Estimates from a network trained on simulations (not first-principles results):

ML-r2SCAN+rVV10 gives Tl2AgTaS4 (space group P21/c) (at 300 K) a lattice thermal conductivity κl in the absence of isotopic disorder of 0.33 W/m·K.

ML-r2SCAN+rVV10 predicts that cubic CuCo₄InSe₈ (space group F-43m, no. 216) (T = 300 K) has a lattice thermal conductivity κl in the absence of isotopic disorder of 9.3 W/m·K.

ML-r2SCAN+U gives ScCr(BiO3)2 (space group R-3) (at 300 K) a lattice thermal conductivity κl in the absence of isotopic disorder of 2.64 W/m·K.

ML-DFT (r2SCAN) predicts that TlGaO2 (space group R-3c) has a κL (avg., isotopically pure, 300 K, r2SCAN-BTE) of 3.5 W/m·K.

ML-DFT (r2SCAN) gives monoclinic BaIn₄Te₇ (space group Pc, no. 7) (temperature: 300) a κL (avg., isotopically pure, 300 K, r2SCAN-BTE) of 0.275 W/m·K.

ML-DFT (r2SCAN) gives BaMoO4 (space group I41/a) (at 300 K) a lattice thermal conductivity κl in the absence of isotopic disorder of 2.56 W/m·K.

ML-DFT (r2SCAN) gives Ba6Cu3Sn3BiTe16 (space group R3c) (temperature: 300) a κL (avg., isotopically pure, 300 K, r2SCAN-BTE) of 0.34 W/m·K.

ML-DFT (r2SCAN) predicts that tetragonal Ba₁₄Ca₁₀LaBi₁₄P₃ (space group I-4, no. 82) (T = 300 K) has a lattice thermal conductivity κl in the absence of isotopic disorder of 0.74 W/m·K.

ML-r2SCAN+rVV10 predicts that orthorhombic Ba₆Al₂TeO₁₂ (space group Fmmm, no. 69) has a κL (avg., isotopically pure, 300 K, r2SCAN-BTE) of 3.06 W/m·K.

ML-r2SCAN+rVV10 predicts that rhombohedral ordered Hg₀.₅Cd₀.₅S (space group R-3, no. 148) (temperature: 300) has a κL (avg., isotopically pure, 300 K, r2SCAN-BTE) of 0.96 W/m·K.

ML-r2SCAN+rVV10 gives CdZnSe2 (space group P-4m2) a κL (avg., isotopically pure, 300 K, r2SCAN-BTE) of 7.0 W/m·K.

ML-r2SCAN+U predicts that Ba2CoMoO7 (space group P3m1) (at 300 K) has a lattice thermal conductivity κl in the absence of isotopic disorder of 2.91 W/m·K.

ML-DFT (r2SCAN) gives triclinic Li₂Ga₄As₂Se₃S (space group P1, no. 1) (temperature: 300) a κL (avg., isotopically pure, 300 K, r2SCAN-BTE) of 11.2 W/m·K.

ML-r2SCAN+rVV10 gives orthorhombic LiYSe₂ (space group Pna2₁, no. 33) (T = 300 K) a lattice thermal conductivity κl in the absence of isotopic disorder of 3.5 W/m·K.

ML-r2SCAN+rVV10 predicts that Sr2BiRuO6 (space group C2/m) (at 300 K) has a lattice thermal conductivity κl in the absence of isotopic disorder of 1.82 W/m·K.

ML-DFT (r2SCAN) gives BaCr2TiO6 (space group Cmcm) a κL (avg., isotopically pure, 300 K, r2SCAN-BTE) of 11.2 W/m·K.

ML-r2SCAN+rVV10 predicts that monoclinic CsYSiS₄ (space group P2₁, no. 4) (temperature: 300) has a κL (avg., isotopically pure, 300 K, r2SCAN-BTE) of 1.07 W/m·K.

ML-DFT (r2SCAN) predicts that RuO(PO4) (space group C2/c) (at 300 K) has a lattice thermal conductivity κl in the absence of isotopic disorder of 10.5 W/m·K.

ML-r2SCAN+rVV10 gives tetragonal CaSiAs₂ (space group I-42d, no. 122) (temperature: 300) a κL (avg., isotopically pure, 300 K, r2SCAN-BTE) of 1.27 W/m·K.

ML-DFT (r2SCAN) gives tetragonal BaMg₂N₂ (space group I4/mmm, no. 139) (T = 300 K) a lattice thermal conductivity κl in the absence of isotopic disorder of 8.7 W/m·K.

ML-r2SCAN+U gives triclinic Co(SeO₄)F (space group P-1, no. 2) (T = 300 K) a lattice thermal conductivity κl in the absence of isotopic disorder of 4.0 W/m·K.

ML-DFT (r2SCAN) gives tetragonal Zn₂SnSiP₄ (space group I-4, no. 82) a κL (avg., isotopically pure, 300 K, r2SCAN-BTE) of 28.8 W/m·K.

ML-DFT (r2SCAN) gives LaBi3O6 (space group P21/c) (temperature: 300) a κL (avg., isotopically pure, 300 K, r2SCAN-BTE) of 1.13 W/m·K.

ML-r2SCAN+rVV10 gives rhombohedral CaZn₂N₂ (space group R-3m, no. 166) (T = 300 K) a lattice thermal conductivity κl in the absence of isotopic disorder of 11.8 W/m·K.